Surrogate-model predictions

cubic Cu3TaSe4(110) on monoclinic La2Si2O7(011) by ML-estimated r2SCAN+rVV10 → W_sep 0.89 J/m2
orthorhombic PtGe2(110) on bcc Nb(100) by ML-estimated r2SCAN+rVV10 → W_sep 3.79 J/m2
delafossite PtCoO2(0001) on rhombohedral ZnGeO3(0001) by ML-estimated r2SCAN+rVV10 (remark: this method failed a lab check: work of separation) → W_sep 2.84 J/m2
fcc Pd(100) on hexagonal Zn(0001) by ML-estimated r2SCAN+rVV10 → W_sep 3.48 J/m2
hexagonal Zr(10-11) on hexagonal YB2(11-20) by ML-estimated r2SCAN+rVV10 → W_sep 3.46 J/m2
tetragonal AgGaSe2(101) on monoclinic Te2O5(001) by ML-estimated r2SCAN+rVV10 → W_sep 0.87 J/m2
hexagonal HfB2(0001) on tetragonal PtS(110) by ML-estimated r2SCAN+rVV10 (remark: this method failed a lab check: work of separation) → W_sep 4.13 J/m2
cubic CoGa(110) on orthorhombic BaH2(100) by ML-estimated r2SCAN+rVV10 (remark: this method failed a lab check: work of separation) → W_sep 1.5 J/m2
bcc Li(110) on cubic LaNi2(100) by ML-estimated r2SCAN+rVV10 → W_sep 1.53 J/m2
P63/mmc Ti3Al(10-10) on I-42d CuAlTe2(001) by ML-estimated r2SCAN+rVV10 (remark: this method failed a lab check: work of separation) → W_sep 2.06 J/m2
fcc Co(100) on cubic KHgF3(110) by ML-estimated r2SCAN+rVV10 (remark: this method failed a lab check: work of separation) → W_sep 1.77 J/m2
bcc Na(100) on hexagonal BN(0001) by ML-estimated r2SCAN+rVV10 (remark: this method failed a lab check: work of separation) → W_sep 0.21 J/m2
Fm-3m Rb2TeCl6(111) on P-3m1 CaI2(0001) by ML-estimated r2SCAN+rVV10 → W_sep 0.16 J/m2
trigonal Ta2C(0001) on TiO2(101) [P42/mnm] by ML-estimated r2SCAN+rVV10 (remark: this method failed a lab check: work of separation) → W_sep 3.17 J/m2
fcc Ag(111) on orthorhombic PtGeSe(010) by ML-estimated r2SCAN+rVV10 (remark: this method failed a lab check: work of separation) → W_sep 1.28 J/m2
K(110)/B-terminated VB2(0001) (aluminium diboride type) by ML-estimated r2SCAN+rVV10 (remark: this method has passed no lab check, and failed one on pairs that react) → W_sep 1.62 J/m2
Fm-3m VH2(111) on P-3m1 CaCd2P2(0001) by ML-estimated r2SCAN+rVV10 (remark: this method failed a lab check: work of separation) → W_sep 0.72 J/m2
tetragonal Sn(110) on hexagonal Be(10-11) by ML-estimated r2SCAN+rVV10 → W_sep 1.64 J/m2
P6/mmm TaB2(0001) on Pm-3m MgAu(111) by ML-estimated r2SCAN+rVV10 → W_sep 3 J/m2
bcc Ta(110) on pyrite-type PdSb2(110) by ML-estimated r2SCAN+rVV10 → W_sep 3.37 J/m2
1T'-MoTe2(001) on cubic TiPtSn(110) by ML-estimated r2SCAN+rVV10 (remark: this method failed a lab check: work of separation) → W_sep 1.16 J/m2
hexagonal NbN(10-10) on monoclinic TaS3(10-1) by ML-estimated r2SCAN+rVV10 → W_sep 0.43 J/m2
Fm-3m Al(100) on I41/amd Sn(110) by ML-estimated r2SCAN+rVV10 → W_sep 1.42 J/m2
orthorhombic Ti6Ge5(010) on trigonal Nd2O2Se(01-11) by ML-estimated r2SCAN+rVV10 (remark: this method failed a lab check: work of separation) → W_sep 1.04 J/m2